## WCa₂Ge₂ (C2/m)
ML-r2SCAN results
imaginary dielectric function ε2 (interband only) at 0.75 eV: 18.5

## Rh₄Pd₁₃Nd₆ (Im3̄m)
ML-r2SCAN results
imaginary dielectric function ε2 (interband only) at 0.75 eV: 40.5

## ordered RhSn₀.₂₅Si₀.₇₅ (Immm)
ML-r2SCAN results
imaginary dielectric function ε2 (interband only) at 0.75 eV: 20.8

## SnAg₄Al₅ (P4/mmm)
ML-r2SCAN results
imaginary dielectric function ε2 (interband only) at 0.75 eV: 80

## TiSbTe4 (P3)
ML-r2SCAN results
imaginary dielectric function ε2 (interband only) at 0.75 eV: 21.2

## ZnAlY (Pnma)
ML-r2SCAN results
imaginary dielectric function ε2 (interband only) at 0.75 eV: 40.9

## Sn₃Se₃S (Cmcm)
ML-r2SCAN+rVV10 results
imaginary dielectric function ε2 (interband only) at 0.75 eV: 19.3

## Nb2Co3Sn2 (R-3m)
ML-r2SCAN results
imaginary dielectric function ε2 (interband only) at 0.75 eV: 18.3

## Au₄PdIr₃Al₁₅Y₈ (P4/mmm)
ML-r2SCAN results
imaginary dielectric function ε2 (interband only) at 0.75 eV: 40.2

## AlZn₂Ti₃ (P4/mmm)
ML-r2SCAN results
imaginary dielectric function ε2 (interband only) at 0.75 eV: 33.0

## PtPd₂Ta (P4/mmm)
ML-r2SCAN results
imaginary dielectric function ε2 (interband only) at 0.75 eV: 21.5

## Ni₂Ca₂Si₂C (C2/m)
ML-r2SCAN results
imaginary dielectric function ε2 (interband only) at 0.75 eV: 31.2

## NaBiS (R-3m)
ML-r2SCAN+rVV10 results
imaginary dielectric function ε2 (interband only) at 0.75 eV: 4.16

## U₃V₂Cr₆Si₉Ni₆ (Immm)
ML-r2SCAN results
imaginary dielectric function ε2 (interband only) at 0.75 eV: 40.4

## InCuNiTi (F4̄3m)
ML-r2SCAN results
imaginary dielectric function ε2 (interband only) at 0.75 eV: 36.4

## NbSi4Ru (F-43m)
ML-r2SCAN results
imaginary dielectric function ε2 (interband only) at 0.75 eV: 26.9

## V₅WTa₄ (P4/mmm)
ML-r2SCAN results
imaginary dielectric function ε2 (interband only) at 0.75 eV: 41.6

## Al₃CrHf₂ (R3̄m)
ML-r2SCAN results
imaginary dielectric function ε2 (interband only) at 0.75 eV: 37.1

## Mg3Al2In9 (Immm)
ML-r2SCAN results
imaginary dielectric function ε2 (interband only) at 0.75 eV: 103

## In₅Ag₄Ca (C2/m)
ML-r2SCAN results
imaginary dielectric function ε2 (interband only) at 0.75 eV: 82

## Rh₇Zr₄As₆ (Im3̄m)
ML-r2SCAN results
imaginary dielectric function ε2 (interband only) at 0.75 eV: 28.2

## Ag₄Fe₂Tl₂Nb₂Ca (Pmm2)
ML-r2SCAN results
imaginary dielectric function ε2 (interband only) at 0.75 eV: 48.4

## Cu₃La₄Si₅ (P6̄m2)
ML-r2SCAN results
imaginary dielectric function ε2 (interband only) at 0.75 eV: 29.4

## ScLa₂CaSb₄ (P2/m)
ML-r2SCAN+rVV10 results
imaginary dielectric function ε2 (interband only) at 0.75 eV: 17.3

## Sc₃LuLa₃As₂S₃ (I4̄)
ML-r2SCAN+rVV10 results
imaginary dielectric function ε2 (interband only) at 0.75 eV: 34.0

## RhLaAs₂ (Cmcm)
ML-r2SCAN results
imaginary dielectric function ε2 (interband only) at 0.75 eV: 33.1

## Al₃MnSc₂ (R3̄m)
ML-r2SCAN results
imaginary dielectric function ε2 (interband only) at 0.75 eV: 38.4

## Co₂Hf (R3̄m)
ML-r2SCAN results
imaginary dielectric function ε2 (interband only) at 0.75 eV: 53

## Ba2Ca2AgNiN (I4mm)
ML-r2SCAN+rVV10 results
imaginary dielectric function ε2 (interband only) at 0.75 eV: 23.7

## ZrSc₄N₅ (Immm)
ML-r2SCAN results
imaginary dielectric function ε2 (interband only) at 0.75 eV: 2.20

## ZrBaAs₂ (R3̄m)
ML-r2SCAN results
imaginary dielectric function ε2 (interband only) at 0.75 eV: 4.98

## Au₁₇HfMg (R3m)
ML-r2SCAN results
imaginary dielectric function ε2 (interband only) at 0.75 eV: 72